Machine-learning estimates for known or invented materials (not calculations):

Task: estimate the ML-DFT (r2SCAN) result for HfTi2C3 (P-3m1).
Answer: lightness (L*) 72.9

Q: What does ML-DFT (r2SCAN) give for CsScBi (P2₁3)?
A: The Young's modulus is 21.8 GPa.

Task: estimate the ML-DFT (r2SCAN) result for U₄In₇BiO₂₄ (P31m).
Answer: optical reflectivity at photon energies below Eg 0.150

Q: What does ML-DFT (r2SCAN) give for Rh₂Au₂PdCuAl₂ (P3m1)?
A: The dip reflectivity R_dip is 48.5 %.

Q: What does ML-r²SCAN+rVV10 and r²SCAN give for WOCl4 (I4)?
A: The maximum TSM electromechanical coupling k² is 11.2 %.

Task: estimate the ML-DFT (r2SCAN) result for YBiSb₂O₈ (Pnc2) (at a temperature of 300 K).
Answer: Wigner coherence term as a percentage of total κL 10.9

Task: estimate the ML-DFT (r2SCAN) result for Mg₄SiS₆ (Cc).
Answer: atomization energy per atom with SOC 4.03 eV atom⁻¹

Task: estimate the ML-DFT (r2SCAN) result for AgLa₂IrO₆ (R3).
Answer: universal anisotropy factor AU 1.48

Task: estimate the ML-r²SCAN+rVV10 result for a film of orthorhombic Mo₂C(010) on orthorhombic Sc₂Te₃(001).
Answer: interfacial dipole -0.28 eV

Q: What does ML-r²SCAN + spin-orbit coupling give for Zr9CN13 (P3)?
A: The spin-splitting coefficient α for conduction electrons is 0.0590 eV Å.

Task: estimate the ML-r²SCAN+rVV10 result for Cs₄Ge₃Br₁₀ (I4/mmm).
Answer: effective mass of holes in the c direction 3.1 m0

Q: What does ML-DFT (r2SCAN) give for Ta₄Mo (P6/mmm)?
A: The density of states at the Fermi energy is 0.97 per eV per atom.

Task: estimate the ML-DFT (r2SCAN) result for NaAsN₂ (I-42d) (at a temperature of 300 K).
Answer: frequency at 90% cumulative lattice thermal conductivity 201 1/cm

Task: estimate the ML-DFT (r2SCAN) result for Mn₂Fe₅Pt (Pbam).
Answer: DOS(EF) (with SOC) 0.568 per eV per atom

Task: estimate the ML-DFT (r2SCAN) result for La2OSeF2 (P-421m).
Answer: TD derived from the average phonon frequency 405 K

Task: estimate the ML-r²SCAN+rVV10 and r²SCAN result for Sr₂Li₄Ca₃Br₁₄ (P-3m1).
Answer: m*_pol (electron) 0.94 m0